None of the values below was calculated or measured; each is a machine-learned estimate of what the named method would yield. Some random noise has been added.

The incremental binding energy (separate cluster and interstitial minus the combined complex, all neutral) for the complex formed when the carbon interstitial joins a vacancy whose nearest neighbours include two P in diamond cubic Si (Fd-3m), according to estimated HSE, is about 3.1 eV.
The estimated HSE functional places the binding energy (positive if they attract) (between neutral defects) for the Zr_Ga-Mn_Ga complex in CuAu-I ordered InGaAs₂ (#115, ordered alloy phase) at about 0.4 eV.
System: the dopant-decorated vacancy SbBV in Ge (germanium); functional: estimated HSE; total neutral-cluster binding energy: about 1.74 eV.
Within the estimated r²SCAN approximation, the work of separation for an interface holding 7.0e14 hydrogen atoms per square centimetre between Os(0001) and MoN(0001) (δ-MoN structure) (remark: not checked against measurements) takes the value 1.85 J/m².
When the nearest-neighbour configuration of the silicon-on-Mo substitution and an adsorbed vanadium atom in ML MoTe2 is treated with estimated HSE, the defect binding energy (pair and separate parts all uncharged, positive means bound) is 2.7 eV.
Result for the NiAl(110)/MgF2(110) (rutile structure) boundary decorated with fluorine at 11.4 atoms per nm² (remark: this method failed a lab check: a work of adhesion's change between two substrates), estimated r²SCAN+rVV10 level, relaxed work of separation (cost per unit area of detaching the film, with the impurity on the more favourable face): 0.8 J/m².
In estimated r²SCAN, the segregation energy (best interface site versus semiconductor bulk, negative values favour pile-up) associated with one ruthenium atom in an interstitial position at the interface that Si(110) forms with PdCu3 (remark: an idealized interface) is -1.7 eV.
With exchange and correlation described by estimated HSE, the binding energy (positive if they attract) (between neutral defects) for a vacancy–F defect pair (VLa–FO) in hexagonal La₂O₃ is about 4.0 eV.
Density functional theory with estimated r²SCAN puts the segregation energy per atom (most stable interface position minus a position inside the semiconductor) for substitutional phosphorus at the boundary between SiGe(001) and a film of ZrVSi (relaxed from COD 9008332) (remark: an idealized interface) at -1.1 eV.
What does estimated r²SCAN give for the impurity-modified work of separation of Pd(111) on ZnO(10-10) (wurtzite structure) with 7.0e14 atoms/cm² of fluorine between them (remark: not checked against measurements)? 0.8 J/m².
With estimated r²SCAN+rVV10, the relaxed separation energy per unit area for TiN(001) bonded to HfO2(100) (polar orthorhombic hafnia structure) with fluorine at 0.35 monolayer coverage in between (remark: this method failed a lab check: a work of adhesion's change between two substrates) is 1.2 J/m².
Turning to the Fe_i defect where LaOs2 (relaxed from COD 1537874) meets Si(111) (remark: an idealized interface), the estimated r²SCAN interfacial segregation energy amounts to -2.0 eV.
For the relaxed separation work (lower of the values for leaving the impurity on the film or on the substrate) of TaN(001) (rock salt structure) coated with Ni(001), with a sheet density of 4.2e14 sulfur atoms per cm² at the boundary (remark: this method has passed no lab check, and failed one on pairs that react), estimated r²SCAN+rVV10 yields 1.8 J/m².
Next is nitrogen substituting for Si at the plane of contact between Cr3Si and Si(110) (remark: an idealized interface), where estimated r²SCAN puts the segregation energy at about -2.67 eV.
In this work, the segregation energy for the boron-on-Si substitution at the Si(111) face beneath a layer of Cr (bcc) (remark: an idealized interface) at the estimated r²SCAN level is -0.2 eV.
